Ga₂TaVO₆ (C2/m, monoclinic)
functional: ML-r2SCAN+U
hole mass: 3.09 m_e

RbLi(OH)Cl (P2₁/m, monoclinic)
functional: ML-r²SCAN
hole mass: 6.7 m_e

CsSbO₃ (Fd-3m, cubic)
functional: ML-r²SCAN
hole mass: 3.7 m_e

AgGeBO₄ (I-4, tetragonal)
functional: ML-r²SCAN
hole mass: 4.7 m_e

LiTlPdBr6 (P-31c)
functional: ML-r2SCAN+rVV10
hole mass: 1.96 m_e

C₂₂H₃₀N₄O₁₂Pb₃ (P-1, triclinic)
functional: ML-r2SCAN+rVV10
hole mass: 9.4 m_e

strontium phosphide (C2/m, monoclinic)
functional: ML-r2SCAN+rVV10
hole mass: 1.42 m_e

CaBr₂·H₂O (Pnma, orthorhombic)
functional: ML-r2SCAN+rVV10
hole mass: 1.72 m_e

Fe(OH)2Cl (Pnma)
functional: ML-r2SCAN+rVV10
hole mass: 2.31 m_e

Na3LuF6 (R3)
functional: ML-r²SCAN
hole mass: 19.7 m_e

Cs₃CeSc₂S₆ (C2/m, monoclinic)
functional: ML-r2SCAN+rVV10
hole mass: 48 m_e

Sr₃ScAs₃ (Pnma, orthorhombic)
functional: ML-r2SCAN+rVV10
hole mass: 1.48 m_e

Sc₂BeAlBO₇ (P2₁, monoclinic)
functional: ML-r²SCAN
hole mass: 4.3 m_e

SrHoH3O3 (P21/m)
functional: ML-r2SCAN, averaged at 300 K, over all directions
mean hole mass: 2.32 mₑ

Hg2V2Se7·2H2O (P-1)
functional: ML-r²SCAN
hole mass: 1.88 m_e

Nd3GaO6 (Cmc21)
functional: ML-r²SCAN
hole mass: 2.70 m_e

ammonium chloride (P4/nmm, tetragonal)
functional: ML-r2SCAN+rVV10
hole mass: 2.89 m_e

LiHg₂GaS₄ (I-42m, tetragonal)
functional: ML-r²SCAN
hole mass: 0.92 m_e

Ra₂MgAs₂ (Cmc2₁, orthorhombic)
functional: ML-r2SCAN+rVV10
hole mass: 0.70 m_e

Li₂ThTe₃ (Fddd, orthorhombic)
functional: ML-r²SCAN
hole mass: 0.91 m_e

K2TiSi6O15 (P1)
functional: ML-r²SCAN
hole mass: 8.7 m_e

Hf₂PbS₃O₂ (Pnma, orthorhombic)
functional: ML-r2SCAN+rVV10
hole mass: 0.79 m_e

ordered Cd₀.₅Zn₀.₅P₂ (Cc, monoclinic)
functional: ML-r²SCAN
hole mass: 0.60 m_e

Na₄In₃SbS₈ (R-3m, rhombohedral)
functional: ML-r²SCAN
hole mass: 1.00 m_e

TiZn2Ga4SnN8 (C2/m)
functional: ML-HSE06 with spin-orbit coupling where it matters, averaged at 300 K, over all directions
mean hole mass in HSE06: 1.24 mₑ

Ni2PtO4 (Imma)
functional: ML-r²SCAN
hole mass: 1.99 m_e

Bi3SbS6 (P21/m)
functional: ML-r2SCAN+rVV10
hole mass: 1.51 m_e

silver bismuth tungstate (C2/m, monoclinic)
functional: ML-r2SCAN+rVV10, averaged at 300 K
mean hole mass: 3.7 mₑ

K₂SbBr₅ (I4mm, tetragonal)
functional: ML-r2SCAN+rVV10
hole mass: 1.71 m_e

RaMgTeO₆ (P-31c, trigonal)
functional: ML-r²SCAN
hole mass: 4.6 m_e

beryllium phosphide (P-42₁m, tetragonal)
functional: ML-r2SCAN+rVV10
hole mass: 0.42 m_e

Y₂Tl₂SiC₃O₁₂ (C2/c, monoclinic)
functional: ML-r²SCAN
hole mass: 5.4 m_e